Predictions of a model fitted to DFT for possibly hypothetical materials (not simulated directly).

Crystal & Space group & Case & Method & Remark & Result \\
\hline
a-Y₀.₇Al₀.₃O₁.₅ on an In₂AsP substrate & - & - & ML-r2SCAN with hybrid band edges & a learned potential made the glass; this method failed a lab check & CBO (Y₀.₇Al₀.₃O₁.₅ relative to In₂AsP) 2.98 eV \\
MoIn12Ga3 & P4/mmm & - & ML-r2SCAN & - & enthalpy of formation 0.11 eV per atom \\
Nb & Im-3m & dilute Cu solute & ML-r2SCAN & - & impurity solution energy relative to its pure element 0.46 eV \\
Tl4GeRhO & Cmcm & - & ML-r2SCAN & - & enthalpy of formation -0.31 eV per atom \\
Rh(001)/LaScO₃(010) (orthorhombic perovskite structure) & - & - & ML-r2SCAN+rVV10 with HSE06 band edges & - & n-type Schottky barrier height 3.37 eV \\
amorphous As68Al32 oxynitride with 37% N & - & - & ML-r2SCAN & a learned potential made the glass & energy of formation per atom -1.64 eV per atom \\
ordered SnTe₀.₂S₀.₈ & Pnma & - & ML-r2SCAN+rVV10 & - & effective mass (holes) 0.44 m₀ \\
Sc₂Cu₄Zn₃ & C2/m & - & ML-r2SCAN & - & bulk modulus 110 GPa \\
Zr₂TaGe₂ & P4/mbm & - & ML-r2SCAN & - & modulus of elasticity in shear 101 GPa \\
Ti₆AgSb₂ & P6̄2m & neutral Ti vacancy (V_Ti), Ti-rich & ML-r2SCAN & - & energy of formation 1.64 eV \\
cubic NaBr(110)/perovskite SrBiO₃(010) & - & - & ML-r2SCAN+rVV10 with HSE06 band edges & - & VBO (NaBr relative to SrBiO₃) -1.95 eV \\
Ca₃SnO & Pm3̄m & - & ML-r2SCAN+rVV10 & - & average linear thermal expansion coefficient at 300 K 14.3 ×10⁻⁶ K⁻¹ \\
Rb2Li4O3 & Pmmm & Li and O on each other's sites, charge: 0 & ML-r2SCAN & - & energy cost of swapping two nearby atoms 4.60 eV \\
Cu3Au(111) on NaTaO3(120) (orthorhombic perovskite structure) & - & - & ML-r2SCAN+rVV10 & this method failed a lab check & work of separation 0.62 J/m2 \\
Ca₃ZnAl₃ & C2/m & Ca_Zn–Zn_Ca double antisite, charge: 0 & ML-r2SCAN & - & energy cost of swapping two nearby atoms 1.63 eV \\
amorphous Hf–Si–Nb–O (23.8 at.% Hf, 7.9 at.% Si, 1.3 at.% Nb and 66.9 at.% O) & - & - & ML-r2SCAN & a learned potential made the glass & static dielectric constant 14.3 \\